According to ML-r²SCAN+rVV10, the (010) facet of monoclinic ScAlSe3 [#12] has a valence band maximum below the vacuum level of 6.02 eV.

According to ML-DFT (r2SCAN), monoclinic ordered In0.75Ga0.25S [#6] has an isotropic average of the lattice thermal conductivity tensor at 300 K without isotopic disorder (phonon Boltzmann equation, r2SCAN meta-GGA) of 5.0 W/m·K.